Surrogate-model predictions for known or invented materials (not first-principles results).

Mg5BaMn2N6 in Pm, monoclinic by ML-r²SCAN -> energy change from FM to the most stable non-FM ordering -37 meV per magnetic atom
AgSb2Te3 in Cmcm, orthorhombic by ML-r²SCAN+rVV10 -> ε″ (interband, 1.5 eV) 44
Zr4GaSiN in Cmcm, orthorhombic by ML-r²SCAN -> crystal density 6.3 g/cc
KCu7CdO2(SeO3)2Cl9 in C2/m, monoclinic by ML-r²SCAN -> energy difference from the first conduction band to the next with the same spin 0.0 eV